ML-HSE06 predicts that a neutral O vacancy in Ag2O3 [Fdd2] (O-rich) has a defect formation enthalpy ΔHf of 0.6 eV.

ML-r²SCAN gives a neutral N monovacancy in Hf₂CuN [P6₃/mmc] (N-rich conditions) a defect formation enthalpy ΔHf of 4.3 eV.

ML-r²SCAN gives a neutral P vacancy in Ca4InO(PO4)3 [P21/m] (P-rich) a defect formation enthalpy ΔHf of 12.7 eV.

ML-r2SCAN+rVV10 predicts that a neutral Sr monovacancy in Sr₂SiSe₄ [P2₁/m] (Sr-rich conditions) has a defect formation enthalpy ΔHf of 6.5 eV.

ML-r2SCAN+rVV10 predicts that a neutral Mn monovacancy in MnHgSe₂ [R3m] (Mn-rich conditions) has a defect formation enthalpy ΔHf of 3.0 eV.

ML-r²SCAN predicts that a neutral Os vacancy in Ta3Os [Immm] (Os-rich) has a defect formation enthalpy ΔHf of 3.8 eV.

ML-r²SCAN predicts that a neutral C monovacancy in TaBi₁₆C₁₆ [P3m1] (C-rich conditions) has a defect formation enthalpy ΔHf of 0.9 eV.

ML-r²SCAN gives a neutral F monovacancy in GeMgF₅ [C2/c] (F-rich conditions) a defect formation enthalpy ΔHf of 4.7 eV.